Rough figures, taken from calculations and perturbed at random

{"formula": "Ge-I", "case": "P on the Ge sublattice directly beside substitutional Sb on the Ge site", "xc": "approximate HSE06", "defect-pair binding energy for P_Ge(+1) + Sb_Ge(+1) → P_Ge–Sb_Ge(+2) [eV]": -0.99}
{"formula": "anatase TiO2", "sg": "I41/amd", "case": "empty O lattice site adjacent to Al substituting for Ti", "xc": "approximate HSE06", "transition level above valence band (+2/+1) [eV]": 0.74}
{"formula": "zinc-blende AlAs", "case": "Be_Al-O_As pair", "xc": "approximate HSE06", "binding energy (positive if they attract) (Fermi level at the conduction band's bottom) [eV]": -0.46}
{"formula": "BAs", "sg": "F-43m", "case": "interstitial titanium diffusion, zinc-blende, charge +1, unpaired electrons: 3", "xc": "approximate HSE06", "remark": "If the spin changes on the way, to 1 unpaired electrons, the barrier in r2SCAN could be as low as 2.75 eV; If the spin changes on the way, to 1 unpaired electrons, the barrier in HSE06 could be as low as 2.76 eV", "long-range migration barrier (in all three dimensions) [eV]": 3.58}
{"formula": "4H-SiC", "case": "Mg at a site normally held by Si as a nearest neighbour of a single C interstitial", "xc": "approximate HSE06", "remark": "Mg_Si–C_i can rearrange into a lower defect", "transition level above valence band (-1/-2) [eV]": 2.46}
{"formula": "alpha-quartz SiO2", "sg": "P3221", "case": "C on the O sublattice directly beside Mg occupying one Si site", "xc": "approximate HSE06", "remark": "C_O–Mg_Si(-4) may not be converged", "binding energy of the pair in charge state -4 [eV]": -3.89}
{"formula": "2H-WSe2", "case": "N atom occupying a Se site next to a N atom occupying a Se site", "xc": "approximate HSE06", "remark": "N_Se–N_Se(-1) has its parts in two layers", "binding energy (positive if they attract) (N_Se(-1) + N_Se(0) → N_Se–N_Se(-1)) [eV]": 0.27}
{"formula": "β-Ga2O3", "case": "first-neighbour pair formed by the Zr_Ga substitutional defect and the Ca-on-Ga substitution", "xc": "approximate HSE06", "+1/0 level, VBM-referenced [eV]": 0.52}
{"formula": "diamond", "case": "O on C's site next to Sn on C's site", "xc": "approximate HSE06", "binding energy for E_F pinned at the valence band's top [eV]": 3.09}
{"formula": "wurtzite ZnO", "sg": "P63mc", "case": "1NN complex of one N atom in place of a host O atom with the In_Zn substitutional defect", "xc": "approximate HSE06", "binding energy in the neutral charge state [eV]": 2.4}
{"formula": "β-Si3N4", "sg": "P63/m", "case": "Mg at a Si site paired with substitutional Ti on the Si sublattice", "xc": "approximate HSE06", "ε(-1/-2) measured down from the conduction band edge [eV]": 4.41}
{"formula": "wurtzite GaN", "case": "B on the Ga site next to a F_N substitution", "xc": "approximate HSE06", "binding energy (positive if they attract) (B_Ga(0) + F_N(+2) → B_Ga–F_N(+2)) [eV]": 0.9}
{"formula": "polar orthorhombic HfO2", "case": "Mg at a site normally held by Hf immediately neighbouring Y occupying one Hf site", "xc": "approximate HSE06", "transition level above valence band (-1/-3) [eV]": 1.25}
{"formula": "zinc-blende InP", "case": "H atom at an interstitial site beside a H atom at an interstitial site", "xc": "approximate HSE06", "binding energy (Fermi level at mid-gap) [eV]": 0.38}
{"formula": "zinc-blende ZnS", "case": "nearest-neighbor pair of a H_i interstitial and a V_S vacancy", "xc": "approximate HSE06", "neutral complex dissociation energy [eV]": 2.71}
{"formula": "HfZrO4", "sg": "Pc", "case": "interstitial O beside Ta replacing a Hf atom, an ordered alloy", "xc": "approximate HSE06", "remark": "the host may rearrange around Ta_Hf–O_i(-3); the host may rearrange around Ta_Hf–O_i(-4); some electrons of Ta_Hf–O_i(-4) may be the host's own", "thermodynamic charge transition level (-3/-4) from the valence band [eV]": 4.94}
{"formula": "zinc-blende GaAs", "sg": "F-43m", "case": "O_As-V_As pair", "xc": "approximate HSE06", "remark": "the host may rearrange around O_As–v_As(0); O_As–v_As can rearrange into a lower defect; v_As can rearrange into a lower defect", "binding energy (positive if they attract) (O_As(+1) + v_As(-1) → O_As–v_As(0)) [eV]": 1.59}
{"formula": "zinc-blende BN", "case": "Mg on B's site next to a vacancy of B", "xc": "approximate HSE06", "remark": "Mg_B–v_B(-4) may not be converged; Mg_B–v_B can rearrange into a lower defect; v_B(-3) may not be converged", "binding energy (positive if they attract) (Fermi level at the conduction band's bottom) [eV]": -1.69}
{"formula": "zinc-blende ZnSe", "case": "Li_Zn-H_i pair", "xc": "approximate HSE06", "transition level above valence band (0/-2) [eV]": 2.35}
{"formula": "fluorite-type NiSi2", "case": "Ge substituting Ni and migrating via a Ni vacancy", "xc": "approximate r2SCAN", "remark": "In r2SCAN the search met a form with two or more host atoms on other elements' sites, 3.1 eV under the path's top", "long-range migration barrier (in all three dimensions) [eV]": 3.18}
{"formula": "rhombohedral LaAlO3", "case": "nearest-neighbor pair of an extra, interstitial H atom and Sr at a La site", "xc": "approximate HSE06", "transition level above valence band (0/-2) [eV]": 4.08}
{"formula": "zircon-type HfSiO4", "case": "1NN complex of Al on the Si sublattice with the Al_Si substitutional defect", "xc": "approximate HSE06", "remark": "the host may rearrange around Al_Si–Al_Si(+1)", "stabilization energy of the pair in Al_Si(0) + Al_Si(+1) → Al_Si–Al_Si(+1) [eV]": 1.03}
{"formula": "cuprite Cu2O", "case": "1NN complex of the Zn-on-Cu substitution with the Cl_O substitutional defect", "xc": "approximate HSE06", "remark": "Cl_O–Zn_Cu(+2) is lower with its parts further apart", "binding energy for Cl_O(+1) + Zn_Cu(+1) → Cl_O–Zn_Cu(+2) [eV]": -0.78}
{"formula": "bulk 2H-WS2", "case": "Re substituting for W adjacent to the Cl-on-S substitution", "xc": "approximate HSE06", "remark": "the donor level of Re_W is probably too deep", "binding energy (positive if they attract) (between neutral defects) [eV]": 1.31}
{"formula": "Y3Al5O12", "sg": "Ia-3d", "case": "N_O–V_O complex with charge -1, garnet", "xc": "approximate r2SCAN", "remark": "At the highest saddle the closed shell isn't the lowest electronic state", "diffusion barrier (along [1 -1 -1]) [eV]": 3.64}
{"formula": "α-Al2O3", "sg": "R-3c", "case": "Ga_Al-N_O pair", "xc": "approximate HSE06", "remark": "Ga_Al–N_O(+4) may not be converged; N_O(+4) may not be converged", "pair binding energy (Ga_Al(0) + N_O(+4) → Ga_Al–N_O(+4)) [eV]": 0.27}
{"formula": "cubic Y2O3", "sg": "Ia-3", "case": "complex of hafnium on the yttrium site and substitutional zirconium on the yttrium sublattice", "xc": "approximate HSE06", "+2/+1 thermodynamic level (from VBM) [eV]": 4.84}
{"formula": "orthorhombic Si2N2O", "case": "Cu_i in the 0 charge state, unpaired electrons: 1", "xc": "approximate r2SCAN", "migration barrier (along [0 0 1]) [eV]": 0.06}
{"formula": "CaF2", "sg": "Fm-3m", "case": "migration of interstitial P, fluorite-type, charge +5", "xc": "approximate r2SCAN", "remark": "7 of the search's elastic bands or relaxations gave no result, which could hide a lower path; In r2SCAN a form with the displaced host atom further from the guest, or the host further rearranged, lies up to 0.1 eV below the lowest compact form; In r2SCAN the search met a form with two or more host atoms on other elements' sites, 2.6 eV under the path's top", "kinetic barrier to long-range diffusion (in all three dimensions) [eV]": 3.26}
{"formula": "wurtzite AlN", "sg": "P63mc", "case": "Ga on Al's site next to Hf on Al's site", "xc": "approximate HSE06", "+1/0 level, VBM-referenced [eV]": 5.22}
{"formula": "InGaZnO4", "sg": "P2/m", "case": "first-neighbour pair formed by an interstitial F atom and N at a site normally held by O, an ordered alloy", "xc": "approximate HSE06", "remark": "N_O–F_i(0) can rearrange into a lower defect; the host may rearrange around N_O–F_i(0); N_O–F_i can rearrange into a lower defect", "thermodynamic charge transition level (0/-1) from the valence band [eV]": 2.61}
{"formula": "quartz-type GeO2", "case": "F_O-V_O complex", "xc": "approximate HSE06", "binding energy (positive if they attract) (F_O(-1) + v_O(0) → F_O–v_O(-1)) [eV]": 0.62}